Estimated by a model fitted to DFT

interface between Al(111) and B-terminated W2B(001) by ML-r²SCAN+rVV10 (remark: this method has passed no lab check, and failed one on pairs that react) → work of separation (WoS) 2.97 J/m²
film of HoRh(110) (Pm-3m) on BiOF(001) (P4/nmm) by ML-r²SCAN+rVV10 (remark: this method failed a lab check: work of separation) → work of interfacial separation 1.56 J/m²
film of Ir(110) (Fm-3m) on Ru2B3(10-12) (P63/mmc) by ML-r²SCAN+rVV10 → work of interfacial separation 4.79 J/m²
film of Cu3Au(111) (Pm-3m) on MgI2(0001) (P-3m1) by ML-r²SCAN+rVV10 (remark: this method failed a lab check: work of separation) → work of interfacial separation 0.37 J/m²
interface between Pd(001) and Hf-terminated SrHfO3(010) by ML-r²SCAN+rVV10 (remark: this method failed a lab check: a work of adhesion's change between two substrates) → work of separation (WoS) 1.49 J/m²
P6222 NbSi2(0001) on R-3m PdCoO2(0001) by ML-r²SCAN+rVV10 → work of interfacial separation 5.64 J/m²
Co(0001) on TiAl-ended Ti3AlC(001) (antiperovskite structure) by ML-r²SCAN+rVV10 (remark: this method has passed no lab check, and failed one on pairs that react) → work of separation (WoS) 3.69 J/m²
film of TiSi2(010) (Cmcm) on BiVO4(010) (Pbcn) by ML-r²SCAN+rVV10 (remark: this method failed a lab check: work of separation) → work of interfacial separation 2.13 J/m²
film of Mg(10-11) (P63/mmc) on SiGe(110) (F-43m) by ML-r²SCAN+rVV10 (remark: this method failed a lab check: work of separation) → work of interfacial separation 1.8 J/m²
film of YSi2(11-20) (P6/mmm) on Pt2Si(100) (I4/mmm) by ML-r²SCAN+rVV10 → work of interfacial separation 2.45 J/m²
film of Hf(10-10) (P63/mmc) on CuBSe2(110) (I-42d) by ML-r²SCAN+rVV10 (remark: this method failed a lab check: work of separation) → work of interfacial separation 2.39 J/m²
P-6m2 ZrTe(10-11) on Cmcm Ta3N5(001) by ML-r²SCAN+rVV10 (remark: this method failed a lab check: work of separation) → work of interfacial separation 2.99 J/m²
film of Pt3Ge(101) (I4/mcm) on Hf3AlN(001) (Cmcm) by ML-r²SCAN+rVV10 → work of interfacial separation 4.45 J/m²
Fm-3m ThSe(100) on P42/mnm ZnSb2O6(100) by ML-r²SCAN+rVV10 (remark: this method failed a lab check: work of separation) → work of interfacial separation 4 J/m²
P42/mnm MgSb2O6(100) on Fm-3m RbF(100) by ML-r²SCAN+rVV10 → work of interfacial separation 0.28 J/m²
film of Fe(100) (Im-3m) on RuTe2(100) (Pa-3) by ML-r²SCAN+rVV10 (remark: this method failed a lab check: work of separation) → work of interfacial separation 1.98 J/m²
film of V3Sn(110) (Pm-3n) on CsAu(110) (Pm-3m) by ML-r²SCAN+rVV10 (remark: this method failed a lab check: work of separation) → work of interfacial separation 1.6 J/m²
film of Sb2Te(0001) (P-3m1) on Nb5Ge3(211) (I4/mcm) by ML-r²SCAN+rVV10 → work of interfacial separation 2.09 J/m²
P4/mmm NbIr(110) on P6222 TaGe2(10-10) by ML-r²SCAN+rVV10 → work of interfacial separation 3.84 J/m²
film of MoP(10-10) (P-6m2) on La(0001) (P63/mmc) by ML-r²SCAN+rVV10 → work of interfacial separation 3.48 J/m²
Pnma NiGe(011) on P42/mnm GeO2(101) by ML-r²SCAN+rVV10 (remark: this method failed a lab check: work of separation) → work of interfacial separation 1.08 J/m²
film of TbHg(111) (Pm-3m) on PtAl(111) (P213) by ML-r²SCAN+rVV10 → work of interfacial separation 3.36 J/m²
film of BiInO3(100) (Pna21) on Mg2GeO4(110) (Fd-3m) by ML-r²SCAN+rVV10 → work of interfacial separation 2.83 J/m²
interface between Hf(0001) and LaOCl(001) by ML-r²SCAN+rVV10 (remark: this method failed a lab check: a work of adhesion's change between two substrates) → work of separation (WoS) 0.8 J/m²